# Surrogate-model predictions for materials that may not exist (not first-principles results)

Crystal, Symmetry, System, Method, Surface formation energy [J m-2]
Mo2TeSeS2, P3m1, (01-12) surface, ML-r2SCAN+rVV10, 1.27
CaBiSbO6, P-31c, (0001)-oriented surface, ML-DFT-r2SCAN, 0.81